formula  space group  functional  estimated energy gap [eV]
Zr4GeBi2Te  P2/m  ML-r2SCAN+rVV10  0.00